According to ML-r2SCAN+rVV10, the LaB6 (111)/K2O (111) interface (remark: this method failed a lab check) has a work of separation of 0.43 J/m2.